Neural-network predictions for real and hypothetical materials (not simulated directly):

[ML-r2SCAN] orthorhombic TlInBr4 in #52: average electron effective mass = 0.82 mₑ
[ML-r²SCAN+rVV10] cubic Rb2KYbBr6 in #225: average electron effective mass = 16.9 mₑ
[ML-r²SCAN+rVV10] monoclinic H22C20BrN3O5 in #11: average electron effective mass = 8.7 mₑ
[ML-r2SCAN] triclinic Cs2NaAl3F12 in #2: average electron effective mass = 0.52 mₑ
[ML-r²SCAN+rVV10] monoclinic Rb2TiSeS2 in #6: average electron effective mass = 1.69 mₑ
[ML-r2SCAN] orthorhombic CsLiP2O6 in #43: average electron effective mass = 0.52 mₑ
[ML-r²SCAN+rVV10] LaSn2BiO5 in Pna21: average electron effective mass = 0.67 mₑ
[ML-r²SCAN+rVV10] tetragonal Hf2FeNiBi2 in #122: average electron effective mass = 0.76 mₑ
[ML-r²SCAN+rVV10] monoclinic CuGaW2O8 in #15: average electron effective mass = 1.98 mₑ
[ML-r2SCAN] monoclinic Ba6La2Sc4Ge2O19 in #9: average electron effective mass = 1.41 mₑ
[ML-r2SCAN] HgZn3Te4 in Pmn21: average electron effective mass = 0.098 mₑ
[ML-r²SCAN+U] Ba2MnTi2O8(OH) in P21/m: average electron effective mass = 3.5 mₑ
[ML-r²SCAN+rVV10] monoclinic Al4H9N7 in #11: average electron effective mass = 0.51 mₑ
[ML-r²SCAN+rVV10] Mo2WSe3S3 in P4/nmm: average electron effective mass = 0.54 mₑ
[ML-r2SCAN] tetragonal CaSmCuO3Cl in #129: average electron effective mass = 1.04 mₑ
[ML-r2SCAN] monoclinic Sr3Sc4Al4Ga2Bi2O21 in #4: average electron effective mass = 1.49 mₑ
[ML-r²SCAN+U] triclinic Cs2RbTiF6 in #2: average electron effective mass = 16.3 mₑ
[ML-r²SCAN+rVV10] orthorhombic CH4N3Rb in #62: average electron effective mass = 1.36 mₑ
[ML-r2SCAN] cubic Ba2DyBiO6 in #225: average electron effective mass = 0.47 mₑ
[ML-r2SCAN] orthorhombic EuHfO3F in #65: average electron effective mass = 17.0 mₑ
[ML-r²SCAN+rVV10] Ge2Se5 in I41/acd: average electron effective mass = 0.72 mₑ
[ML-r2SCAN] TlYW2O8 in Cm: average electron effective mass = 2.44 mₑ
[ML-r²SCAN+rVV10] monoclinic Sr2SnS4 in #14: average electron effective mass = 0.44 mₑ
[ML-r²SCAN+rVV10] K3La2AcSe6 in C2/m: average electron effective mass = 0.68 mₑ
[ML-r2SCAN] K2AuO2 in I4/mmm: average electron effective mass = 11.9 mₑ
[ML-r²SCAN+rVV10] rhombohedral C12H25Br3CuN4 in #146: average electron effective mass = 22.0 mₑ
[ML-r2SCAN] rhombohedral Y6PtO12 in #148: average electron effective mass = 10.1 mₑ
[ML-r²SCAN+U] YMnCo2B5O12 in P422: average electron effective mass = 29 mₑ
[ML-r2SCAN] Sr7SnTa32O88 in P312: average electron effective mass = 4.1 mₑ
[ML-r2SCAN] NaGeIO6 in P312: average electron effective mass = 0.57 mₑ
[ML-r2SCAN] ThZrSeSO2 in P1: average electron effective mass = 1.26 mₑ
[ML-r²SCAN+U] orthorhombic NaPrMo2O6 in #31: average electron effective mass = 1.84 mₑ